Approximate values: calculated results with some random noise added.

If you need the pair binding energy for (Mg(In)–V(P))⁺² from Mg(In)⁻¹ + V(P)⁺³ (positive means attraction) for a Mg–vacancy defect pair (Mg(In)–V(P)) in zincblende InP (F-43m, no. 216), approximate HSE06 gives about 1.2 eV.
Turning to a vacancy of Ge next to a vacancy of Ge in diamond-cubic Ge (Fd-3m) (remark: v_Ge–v_Ge(0) may not be converged), the approximate r²SCAN pair binding energy for (V(Ge)–V(Ge))⁰ from V(Ge)⁰ + V(Ge)⁰ (positive means attraction) amounts to about 1.26 eV.
Q: What is the approximate PBE0 pair binding energy for (C(Si)–Mg(Si))⁰ from C(Si)⁰ + Mg(Si)⁰ (positive means attraction) for a C–Mg defect pair (C(Si)–Mg(Si)) in β-Si₃N₄? A: 3.0 eV.
Approximate r²SCAN puts the pair binding energy for (Be(Ga)–Si(Ga))⁺¹ from Be(Ga)⁰ + Si(Ga)⁺¹ (positive means attraction) for Be on Ga's site next to Si on Ga's site in beta-Ga2O3 (C2/m) at about -0.11 eV.
The approximate r²SCAN result for the pair binding energy for (C(P)–P(In))⁻¹ from C(P)⁻¹ + P(In)⁰ (positive means attraction) of a C–P defect pair (C(P)–P(In)) in ZB InP is 0.39 eV.
Approximate PBE0 pair binding energy for (N(O)–N(O))⁺² from N(O)⁰ + N(O)⁺² (positive means attraction) for a N–N defect pair (N(O)–N(O)) in cubic Y₂O₃ (Ia-3, no. 206): about 4.28 eV.
Method: approximate PBE0; property: pair binding energy for (P(Ge)–Y(Ge))⁰ from P(Ge)⁺¹ + Y(Ge)⁻¹ (positive means attraction); structure: a P–Y defect pair (P(Ge)–Y(Ge)) in α-quartz GeO₂ (remark: Y_Ge can rearrange into a lower defect); value: 1.6 eV.
The approximate r²SCAN number for the pair binding energy for (O(As)–Si(Ga))⁺² from O(As)⁺¹ + Si(Ga)⁺¹ (positive means attraction) of an O–Si defect pair (O(As)–Si(Ga)) in zincblende GaAs is about 0.3 eV.
With approximate r²SCAN, the pair binding energy for (Hᵢ–Nᵢ)⁰ from Hᵢ⁺¹ + Nᵢ⁻¹ (positive means attraction) for interstitial H next to interstitial N in diamond cubic Si (Fd-3m) is about 2.53 eV.
We consider a F–vacancy defect pair (F(O)–V(Hf)) in o-HfO₂ (Pca2₁, no. 29) (remark: F_O–v_Hf can rearrange into a lower defect; v_Hf(-4) may not be converged; v_Hf can rearrange into a lower defect), for which the approximate HSE06 pair binding energy for E_F = E_v + E_g/2 (positive means attraction) is about 1.77 eV.
For reference, the approximate HSE06 pair binding energy for E_F = E_v + E_g/2 (positive means attraction) for Mg on Zr's site next to Sr on Zr's site in monoclinic ZrO2 (P21/c) is about -0.06 eV.
What does approximate HSE06 give for the pair binding energy for (O(P)–Si(Ga))⁺² from O(P)⁺¹ + Si(Ga)⁺¹ (positive means attraction) of an O–Si defect pair (O(P)–Si(Ga)) in cubic GaP? 0.1 eV.
In this work, the pair binding energy for (C(Al)–Hf(Al))⁺² from C(Al)⁺¹ + Hf(Al)⁺¹ (positive means attraction) for C on Al's site next to Hf on Al's site in alpha-Al2O3 (R-3c) at the approximate PBE0 level is 0.89 eV.
